Estimated by a model fitted to DFT

At the ML-estimated hybrid DFT (HSE06) level, Mo on Hf's site next to Si on Hf's site in monoclinic HfO2 in P21/c shows a binding energy (positive if they attract) (Mo_Hf(+2) + Si_Hf(+1) → Mo_Hf–Si_Hf(+3)) of 0.21 eV.